Surrogate-model predictions

At the ML-estimated r2SCAN+rVV10 level, the Sr(001)/B-terminated ScB2(0001) interface (remark: this method has passed no lab check, and failed one on pairs that react) shows a work of separation of 2.9 J/m².
According to ML-estimated r2SCAN+rVV10, P63/mmc Ti2AlC(0001)/P63/mmc Zr3Al3C5(0001) has a work of separation of 3.5 J/m².